Machine-learning estimates, not calculations

ML-predicted HSE06 gives P on C's site next to a vacancy of Si in 4H-SiC a binding energy, neutral complex from neutral partners of 4.29 eV.
surrogate HSE06 predicts that Lu at an Al site paired with Mg in place of one Al atom in α-Al2O3 has a pair binding energy for a Fermi level at mid-gap of 0.03 eV.